ordered Ta0.5Nb0.5FeSb (Pm), C_Sb | ML-r2SCAN+rVV10 with HSE06 band edges (remark: further charges may be stable) | (+1/0) thermodynamic transition level above the valence band edge: 0.49 eV